Estimated by a model fitted to DFT

Within ML-estimated HSE06, S on Te's site next to Zr on Zn's site in ZnTe (space group F-43m) is found to have a neutral complex dissociation energy of 0.39 eV.

A complex of a F_As substitution and a Zr atom occupying a Ga site in cubic GaAs was studied in surrogate HSE06, where its charge-conserving binding energy for F_As(0) + Zr_Ga(+1) → F_As–Zr_Ga(+1) equals 0.82 eV.

Ga at a site normally held by S next to the H_i defect in tungstenite (WS2) (space group P63/mmc) was studied in surrogate HSE06 (remark: shallow levels aren't counted), where its transition level for 0/-1 relative to the VBM equals 0.96 eV.

A substitutional tellurium impurity paired with a vanadium interstitial defect in diamond cubic Si was studied in surrogate HSE06 hybrid DFT, where its binding energy (positive if they attract) (between neutral defects) equals 0.98 eV.

The As_C-V_C pair in 4H-SiC was studied in estimated HSE06, where its binding energy of the +3 complex equals -0.2 eV.

The nearest-neighbour pair of the F-on-O substitution and an interstitial Na atom in α-Al2O3 was studied in surrogate HSE06 (remark: shallow levels aren't counted), where its transition level above valence band (0/-2) equals 7.72 eV.

Ag on Ga's site next to N on O's site in β-Ga2O3 was studied in ML-predicted HSE06 (remark: shallow levels aren't counted), where its -2/-3 charge-state transition energy above the VBM equals 3.56 eV.

Within ML-HSE06, the 1NN complex of a vacancy left by a missing Si atom with one Zn atom in place of a host Si atom in α-quartz SiO2 is found to have a binding energy (positive if they attract) (Zn_Si(-2) + v_Si(-4) → Zn_Si–v_Si(-6)) of -2.85 eV.

P migration by the vacancy mechanism in Y2O3 (space group Ia-3) (bixbyite, on O's site, paired with a vacancy of O, charge -1) was studied in ML-predicted r2SCAN, where its migration enthalpy equals 2.89 eV.

Within ML-HSE06, the Ge_Ga substitutional defect and a single Cl atom replacing P side by side in zinc-blende GaP is found to have a binding energy for E_F pinned at the valence band's top of -1.04 eV.

Boron on the scandium site paired with a H_i interstitial in cubic Sc2O3 was studied in surrogate HSE06, where its reaction energy gain for B_Sc(+1) + H_i(+1) → B_Sc–H_i(+2) equals 0.73 eV.

Within ML-HSE06, Re replacing a Cd atom beside an As atom occupying a Te site in zinc-blende CdTe (space group F-43m) is found to have a binding energy when E_F lies at the conduction band's bottom of 0.27 eV.

Within ML-r2SCAN, Sn_Si bound to a nearest-neighbour Si vacancy in fluorite-type CoSi2 is found to have a migration barrier of 2.09 eV.

The 1NN complex of the N interstitial with N substituting for C in C (space group Fd-3m) was studied in surrogate HSE06 (remark: shallow levels aren't counted), where its +1/0 level, VBM-referenced equals 0.99 eV.

Zn occupying one Hf site next to one Re atom in place of a host Hf atom in HfZrO4 (space group Pc) (an ordered alloy) was studied in estimated HSE06 (remark: shallow levels aren't counted), where its transition level above valence band (+1/0) equals 2.79 eV.

Within ML-r2SCAN, Ba_Ir bound to a nearest-neighbour Ir vacancy in Ir (space group Fm-3m) (fcc) is found to have a migration enthalpy of 2.9 eV.

A missing Zn atom beside Zn on the O site in wurtzite ZnO was studied in estimated HSE06 (remark: shallow levels aren't counted), where its location of ε(+3/+2) above the valence band edge equals 0.74 eV.

Within estimated HSE06, the Al_Ti-Y_Ti pair in tetragonal SrTiO3 (space group I4/mcm) is found to have a binding energy of the neutral pair of 0.35 eV.

Ge substituting W and migrating via a W vacancy in W (bcc) was studied in ML-estimated r2SCAN, where its long-range migration barrier equals 2.2 eV.

Hf in interstitial configuration with charge +2 in rhombohedral YOF was studied in surrogate r2SCAN, where its long-range migration barrier equals 2.14 eV.

Within surrogate HSE06, F on O's site next to interstitial vanadium (V, which isn't a vacancy) in InGaZnO4 (space group P2/m) (an ordered alloy) is found to have a binding energy E_b for E_F at the VBM (positive = bound) of -1.04 eV.

Within ML-HSE06, interstitial Sb in the +1 charge state in wurtzite AlN is found to have a migration energy of 1.58 eV.

Within surrogate r2SCAN, Ge migration by the interstitial mechanism in WSe2 (space group P63/mmc) (bulk 2H, charge +2) is found to have a kinetic barrier to long-range diffusion of 1.39 eV.

Within ML-estimated HSE06, the 1NN complex of a single Re atom replacing Sn with N substituting for O in rutile SnO2 is found to have a binding energy with pair and constituents neutral of 1.41 eV.